Machine-learning estimates, not calculations

ML-predicted r2SCAN+rVV10 predicts that rhombohedral LaSb5O12(10-14) covered by rhombohedral BaSnF6(01-12) has a work of interfacial separation of 0.7 J/m².
ML-predicted r2SCAN+rVV10 predicts that cubic LaZn(100) covered by WC-type MoP(10-10) has a work of interfacial separation of 3.3 J/m².
ML-predicted r2SCAN+rVV10 gives rock-salt KF(100) covered by L12 ThRh3(100) (remark: this method failed a lab check: work of separation) a work of interfacial separation of 0.5 J/m².
ML-predicted r2SCAN+rVV10 gives anti-Ruddlesden-Popper Ca4P2O(110) covered by cubic KCl(100) a work of interfacial separation of 0.4 J/m².
ML-predicted r2SCAN+rVV10 gives cubic SrMg(110) covered by TiSi2(001) [Fddd] a work of interfacial separation of 1.7 J/m².
ML-predicted r2SCAN+rVV10 predicts that Fm-3m CoSi2(110) on Im-3m Fe(100) has a work of interfacial separation of 4.2 J/m².
ML-predicted r2SCAN+rVV10 predicts that La(001) on LaGaO3(120) (orthorhombic perovskite structure) (remark: this method failed a lab check: a work of adhesion's change between two substrates) has a work of separation (WoS) of 2.3 J/m².
ML-predicted r2SCAN+rVV10 predicts that trigonal TiSe2(0001) covered by 1T'-MoTe2(001) has a work of interfacial separation of 0.4 J/m².
ML-predicted r2SCAN+rVV10 predicts that monoclinic TiS3(001) covered by monoclinic Nb2Se(001) (remark: this method failed a lab check: work of separation) has a work of interfacial separation of 1 J/m².
ML-predicted r2SCAN+rVV10 predicts that fcc Cu(110) covered by cubic HfN(100) has a work of interfacial separation of 2.3 J/m².
ML-predicted r2SCAN+rVV10 gives Zr(0001) on C(110) (diamond structure) (remark: this method failed its lab check) a work of separation (WoS) of 5.7 J/m².
ML-predicted r2SCAN+rVV10 gives I4/mcm Ta2Ni(110) on P-3m1 Sc2C(0001) a work of interfacial separation of 3.3 J/m².
ML-predicted r2SCAN+rVV10 predicts that rhombohedral RbDyS2(0001) covered by rock-salt KI(110) has a work of interfacial separation of 0.2 J/m².
ML-predicted r2SCAN+rVV10 predicts that cubic LuRh2(100) covered by D022 NbGa3(001) has a work of interfacial separation of 3.8 J/m².
ML-predicted r2SCAN+rVV10 predicts that fcc Pd(111) covered by monoclinic TaSb2(001) has a work of interfacial separation of 4.1 J/m².
ML-predicted r2SCAN+rVV10 gives cubic ScPt3(100) covered by tetragonal Ti5Te4(110) a work of interfacial separation of 2.3 J/m².
ML-predicted r2SCAN+rVV10 gives hexagonal HfB2(10-11) covered by MAX-phase Ti2AlN(0001) a work of interfacial separation of 4.4 J/m².
ML-predicted r2SCAN+rVV10 gives Pnma PtGe(101) on Fm-3m Pb(111) a work of interfacial separation of 1.7 J/m².
ML-predicted r2SCAN+rVV10 predicts that tetragonal ZrO2(100) covered by cubic BeS(100) has a work of interfacial separation of 2 J/m².
ML-predicted r2SCAN+rVV10 predicts that L10 NbIr(101) covered by trigonal Co2AlSi2(11-20) has a work of interfacial separation of 4.1 J/m².
ML-predicted r2SCAN+rVV10 predicts that Ce(111) on ZrN(110) (rock salt structure) (remark: this method has passed no lab check, and failed one on pairs that react) has a work of separation (WoS) of 3.3 J/m².
ML-predicted r2SCAN+rVV10 gives bcc Nb(111) covered by orthorhombic SrNbO3(010) a work of interfacial separation of 3.2 J/m².
ML-predicted r2SCAN+rVV10 predicts that hexagonal Mg3BN3(10-10) covered by hcp Lu(10-10) (remark: this method failed a lab check: work of separation) has a work of interfacial separation of 2.3 J/m².
ML-predicted r2SCAN+rVV10 predicts that tetragonal ZnGa2Se4(100) covered by PbFCl-type NdSF(001) has a work of interfacial separation of 0.3 J/m².
ML-predicted r2SCAN+rVV10 gives tetragonal Mn2Au(110) covered by oP10-CrB4(001) a work of interfacial separation of 3.5 J/m².
ML-predicted r2SCAN+rVV10 gives the interface between Mg(0001) and Ta2C(01−12) (remark: this method has passed no lab check, and failed one on pairs that react) a work of separation (WoS) of 2.6 J/m².
ML-predicted r2SCAN+rVV10 gives L10 MnPt(110) covered by hexagonal MoC(10-10) a work of interfacial separation of 3.9 J/m².
ML-predicted r2SCAN+rVV10 predicts that tetragonal AuI(001) covered by rock-salt TbAs(100) (remark: this method failed a lab check: work of separation) has a work of interfacial separation of 0.4 J/m².
ML-predicted r2SCAN+rVV10 gives zinc-blende BeTe(111)B covered by trigonal La2O3(0001) a work of interfacial separation of 1.2 J/m².
ML-predicted r2SCAN+rVV10 predicts that rhombohedral B13C2(0001) covered by hexagonal Ti(0001) has a work of interfacial separation of 6 J/m².
ML-predicted r2SCAN+rVV10 predicts that hexagonal V2AlC(10-10) covered by AuCu3-type TmIn3(111) has a work of interfacial separation of 1.9 J/m².
ML-predicted r2SCAN+rVV10 predicts that tetragonal NiSi3P4(100) covered by L12 Ni3Si(100) (remark: this method failed a lab check: work of separation) has a work of interfacial separation of 3.8 J/m².